Estimated by a model fitted to DFT

surrogate r2SCAN+rVV10 gives Fm-3m Cu(100) on Fm-3m MnSe(100) (remark: this method failed a lab check: work of separation) a work of separation of 1.37 J/m^2.
surrogate r2SCAN+rVV10 predicts that cubic ZrRu(100)/hexagonal Be(0001) has a work of separation of 4.28 J/m^2.
surrogate r2SCAN+rVV10 gives the LiCl(001) (rock salt structure)–La(111) interface (remark: this method failed a lab check: a work of adhesion's change between two substrates) a work of separation of 0.41 J/m^2.
surrogate r2SCAN+rVV10 gives η′-Cu6Sn5(001)/hexagonal Re(0001) a work of separation of 3.18 J/m^2.
surrogate r2SCAN+rVV10 gives cubic YPd3(111)/cubic YbHg(110) a work of separation of 2.66 J/m^2.
surrogate r2SCAN+rVV10 predicts that anti-ThCr2Si2-type La2BiO2(103)/SnSe(100) (Pnma) (remark: this method failed a lab check: work of separation) has a work of separation of 0.73 J/m^2.
surrogate r2SCAN+rVV10 gives C15 LuIr2(100)/tetragonal Ca4Sb2O(001) (remark: this method failed a lab check: work of separation) a work of separation of 1.79 J/m^2.
surrogate r2SCAN+rVV10 gives CsCl-type NdHg(111)/orthorhombic IrSi(010) a work of separation of 3.03 J/m^2.
surrogate r2SCAN+rVV10 predicts that cubic HfB12(100)/cubic Cu3VS4(110) (remark: this method failed a lab check: work of separation) has a work of separation of 1.34 J/m^2.
surrogate r2SCAN+rVV10 predicts that TiSi2(010) (Fddd)/tetragonal K2MgH4(001) (remark: this method failed a lab check: work of separation) has a work of separation of 0.68 J/m^2.
surrogate r2SCAN+rVV10 gives cubic ZrMo2(100)/cubic Cu3Au(110) a work of separation of 3.87 J/m^2.
surrogate r2SCAN+rVV10 predicts that β-WP2(010)/orthorhombic Ag3Sn(001) has a work of separation of 1.3 J/m^2.
surrogate r2SCAN+rVV10 predicts that hexagonal Hf(10-11)/tetragonal Ba2ZrO4(001) (remark: this method failed a lab check: work of separation) has a work of separation of 1.67 J/m^2.
surrogate r2SCAN+rVV10 gives P42/mnm SnO2(110) on Fm-3m AgBr(110) a work of separation of 0.81 J/m^2.
surrogate r2SCAN+rVV10 gives trigonal Ti6O(0001)/cubic YZn(111) a work of separation of 3.16 J/m^2.
surrogate r2SCAN+rVV10 predicts that fcc Pb(100)/tetragonal ZrAl3(001) has a work of separation of 1.37 J/m^2.
surrogate r2SCAN+rVV10 gives I4/mmm Pt2Si(112) on R-3m LiRhO2(10-14) (remark: this method failed a lab check: work of separation) a work of separation of 1.99 J/m^2.
surrogate r2SCAN+rVV10 gives the TiSi(110) (FeB structure)–Os(0001) interface (remark: this method has passed no lab check, and failed one on pairs that react) a work of separation of 4.15 J/m^2.
surrogate r2SCAN+rVV10 predicts that the ZrSi2(001) (C49 structure)–K(110) interface (remark: this method has passed no lab check, and failed one on pairs that react) has a work of separation of 0.87 J/m^2.
surrogate r2SCAN+rVV10 gives β-K2SO4(100)/rhombohedral CrCl3(0001) a work of separation of 0.2 J/m^2.
surrogate r2SCAN+rVV10 gives hexagonal YGa2(11-20)/orthorhombic IrSi(011) a work of separation of 2.61 J/m^2.
surrogate r2SCAN+rVV10 gives hexagonal Zr(0001)/cubic LaPb3(100) a work of separation of 2.35 J/m^2.
surrogate r2SCAN+rVV10 predicts that hexagonal MoTe2(0001)/rhombohedral RbLuS2(10-11) has a work of separation of 0.24 J/m^2.
surrogate r2SCAN+rVV10 predicts that the WC-ended W2C(110) (ζ-Fe2N structure)–Zr(0001) interface (remark: this method has passed no lab check, and failed one on pairs that react) has a work of separation of 5.21 J/m^2.